A fitted model's guesses for real and hypothetical materials (not simulated directly).

Compound & Space group & System & Functional & Remark & Result \\
\hline
RbH3As4O12(10-1) & P1 & from the bulk band edges & ML-DFT-HSE06 & - & IP 8.8 eV \\
La0.5Bi0.5ScO3/La0.5Y0.5Al0.25Lu0.75O3 interface, strained to SrTiO3 (001) & - & - & an ML model of a dielectric-dependent hybrid with spin–orbit coupling & this method failed a lab check & conduction band offset Ec(second layer) − Ec(first layer) 2.4 eV \\
Sr2ZnPN & P21/m & (10-1) surface, from the bulk band edges & ML-DFT-HSE06 & - & IP 3.5 eV \\
Pd3Ge2Se8 & P-3m1 & vacancy-mediated Pd self-diffusion, ion charge: 2, path: the easiest & ML-r2SCAN+rVV10 on a learned potential's paths & - & activation energy for migration 1.3 eV \\
Y2Ni2O5 & P-1 & - & ML-DFT-HSE06 & - & predicted bandgap 3.8 eV \\
BaMg5As4 & P-3m1 & point defect Mo(Mg), at the chemical potential limit most favorable to the defect & ML-r2SCAN with HSE06 band edges & further charges may be stable & defect formation energy at mid-gap 1.7 eV \\
Pb6Se2I3Br2Cl3 & I4/m & - & ML-r2SCAN+rVV10 & - & formation energy -1.0 eV/atom \\
MgZnTeS & P3m1 & - & ML-DFT-r2SCAN & - & hole eff. mass 0.7 m_e \\
LiRhS2 & R-3m & - & ML-DFT-r2SCAN & - & B0 72 GPa \\
AgAl5Te8 & P-42m & Te vacancy & ML-DD-RSH-CAM & further charges may be stable & charge-state transition level (0/−) referenced to the VBM 1.2 eV \\
HfZnCo4Si2 & I-42m & - & ML-DFT-r2SCAN & - & free-carrier plasma frequency 3.1 eV \\
BaSnP(111) & P4/nmm & - & ML-r2SCAN+rVV10 & - & WF 3.3 eV \\